| crystal | symmetry | case | functional | result |
|---|---|---|---|---|
| ordered Sn0.375Ge0.5Si0.125 | P-43m | temperature: 300 | ML-r²SCAN+rVV10 | direction-averaged phonon thermal conductivity of the isotopically pure crystal at room temperature from the Boltzmann transport equation with r2SCAN 32 W/m·K |
| lanthanum oxyfluoride | R-3m | temperature: 300 K | ML-DFT-r2SCAN | lattice thermal conductivity κ_l in the absence of isotopic disorder 6.9 W/m·K |